Surrogate-model predictions for known or invented materials.

With ML-DFT-r2SCAN, we obtain for a neutral Sr monovacancy in tetragonal Mg₂SrGe₂ (space group I4/mmm) (strontium-rich environment) a defect formation enthalpy ΔH_f of 2.5 eV.

With ML-DFT-r2SCAN, we obtain for a neutral Pd vacancy in Pd7Bi (space group P-1) (Pd-rich) a defect formation enthalpy ΔH_f of 0.5 eV.

With ML-r2SCAN+rVV10, we obtain for a neutral Ag monovacancy in orthorhombic Ag₂SbS₃ (space group Imm2) (silver-rich environment) a defect formation enthalpy ΔH_f of 0.6 eV.

Calculations on a neutral Ga monovacancy in tetragonal Ga₂SbAs (space group I4̄2d) (gallium-rich environment) with ML-r2SCAN+rVV10 yield a defect formation enthalpy ΔH_f of 2.7 eV.

With ML-DFT-r2SCAN, we obtain for a neutral Be monovacancy in monoclinic BeCuLi₃S₃ (space group Cm) (beryllium-rich environment) a defect formation enthalpy ΔH_f of 2.1 eV.

With ML-DFT-r2SCAN, we obtain for a neutral Ni monovacancy in rhombohedral ZnIrNiBa (space group R3m) (nickel-rich environment) a defect formation enthalpy ΔH_f of 0.7 eV.

Calculations on a neutral O vacancy in Ca2GeO4 (space group P21/c) (O-rich) with ML-DFT-HSE06 yield a defect formation enthalpy ΔH_f of 3.7 eV.

Calculations on a neutral N monovacancy in monoclinic Ti₅CrN₄ (space group C2/m) (nitrogen-rich environment) with ML-DFT-r2SCAN yield a defect formation enthalpy ΔH_f of 3.4 eV.